ML estimates for possibly hypothetical materials (not simulated directly).

We ran ML-r²SCAN on Hf2IrN2 [I4/mmm, No. 139] and found that its Fermi velocity v_F (rms) is 7.5 ×10⁵ m/s.
We ran ML-r²SCAN on Ba2Y12In7Fe3Cu10 [P1] and found that its Fermi velocity v_F (rms) is 2.2 ×10⁵ m/s.
We ran ML-r²SCAN on Cr2W7 [P-3m1, No. 164] and found that its Fermi velocity v_F (rms) is 6.7 ×10⁵ m/s.
When TmNi3Al2 [P3m1, No. 156] is calculated with ML-r²SCAN, the Fermi velocity v_F (rms) is 4.6 ×10⁵ m/s.
When Nb2Zn3Sn5Mo2Rh6 [Immm, No. 71] is calculated with ML-r²SCAN, the Fermi velocity v_F (rms) is 3.4 ×10⁵ m/s.
We ran ML-r²SCAN on AcScTe2 [R-3m, No. 166] and found that its Fermi velocity v_F (rms) is 5.6 ×10⁵ m/s.
We ran ML-r²SCAN on Ca3RhCo [C2/m, No. 12] and found that its Fermi velocity v_F (rms) is 2.8 ×10⁵ m/s.
We ran ML-r²SCAN on EuTa28Ti35Zn7Co5 [P1] and found that its Fermi velocity v_F (rms) is 1.6 ×10⁵ m/s.
We ran ML-r²SCAN on Hf2Rh5Ga [Cm, No. 8] and found that its Fermi velocity v_F (rms) is 3.1 ×10⁵ m/s.
We ran ML-r²SCAN on WP (tungsten monophosphide) [P-6m2, No. 187] and found that its Fermi velocity v_F (rms) is 7.7 ×10⁵ m/s.
We ran ML-r²SCAN on Ge4Mn3P [P2_13, No. 198] and found that its Fermi velocity v_F (rms) is 2.5 ×10⁵ m/s.
When ordered Ba2.5Sr0.5Ag2 [C2/m, No. 12] is calculated with ML-r²SCAN, the Fermi velocity v_F (rms) is 3.2 ×10⁵ m/s.
When SrRhPdBi2 [P2_1/m, No. 11] is calculated with ML-r2SCAN+rVV10, the Fermi velocity v_F (rms) is 5.3 ×10⁵ m/s.
When Ir4Mn2Si5 [Ibam, No. 72] is calculated with ML-r²SCAN, the Fermi velocity v_F (rms) is 3.4 ×10⁵ m/s.
We ran ML-r²SCAN on Co2Pd5GaS2 [I4/mmm, No. 139] and found that its Fermi velocity v_F (rms) is 3.4 ×10⁵ m/s.
We ran ML-r²SCAN on Th2CoSi3 [P6/mmm, No. 191] and found that its Fermi velocity v_F (rms) is 3.5 ×10⁵ m/s.
When Mn3Ni [Pmm2, No. 25] is calculated with ML-r²SCAN, the Fermi velocity v_F (rms) is 3.1 ×10⁵ m/s.
When SbSc4Te2Se [P2/m, No. 10] is calculated with ML-r²SCAN, the Fermi velocity v_F (rms) is 4.2 ×10⁵ m/s.
When YSc2Ni4Ge [R-3m, No. 166] is calculated with ML-r²SCAN, the Fermi velocity v_F (rms) is 3.3 ×10⁵ m/s.
When Ir(SO4)2 [P-3m1] is calculated with ML-r2SCAN+rVV10, the Fermi velocity v_F (rms) is 1.2 ×10⁵ m/s.
When Hf2Cr3GaO12 [P4mm, No. 99] is calculated with ML-r2SCAN+U, the Fermi velocity v_F (rms) is 1.1 ×10⁵ m/s.
We ran ML-r²SCAN on Ag2Bi [Fd-3m, No. 227] and found that its Fermi velocity v_F (rms) is 9 ×10⁵ m/s.
We ran ML-r²SCAN on Sc3CrAg3Pd4Pt5 [I4/mmm, No. 139] and found that its Fermi velocity v_F (rms) is 4.4 ×10⁵ m/s.
We ran ML-r²SCAN on Ba2K3Bi [C2/c, No. 15] and found that its Fermi velocity v_F (rms) is 2.7 ×10⁵ m/s.
We ran ML-r²SCAN on TaTi2Cr4Pd12 [P-6, No. 174] and found that its Fermi velocity v_F (rms) is 2.1 ×10⁵ m/s.
We ran ML-r²SCAN on YSc2In9 [P4/mmm, No. 123] and found that its Fermi velocity v_F (rms) is 7.8 ×10⁵ m/s.
When B3Pt4 [R-3, No. 148] is calculated with ML-r²SCAN, the Fermi velocity v_F (rms) is 4.7 ×10⁵ m/s.
When Y3Cu2Zn7 [R-3m, No. 166] is calculated with ML-r²SCAN, the Fermi velocity v_F (rms) is 4.8 ×10⁵ m/s.
When FeRuPtGe [F-43m, No. 216] is calculated with ML-r²SCAN, the Fermi velocity v_F (rms) is 4.0 ×10⁵ m/s.
When Ti5ZnCo6Cu16 [I4/m, No. 87] is calculated with ML-r²SCAN, the Fermi velocity v_F (rms) is 2.9 ×10⁵ m/s.
We ran ML-r2SCAN+rVV10 on In5Bi6 [P-6m2, No. 187] and found that its Fermi velocity v_F (rms) is 7.8 ×10⁵ m/s.
When Ta4AlAg5 [P4/mmm, No. 123] is calculated with ML-r²SCAN, the Fermi velocity v_F (rms) is 6.0 ×10⁵ m/s.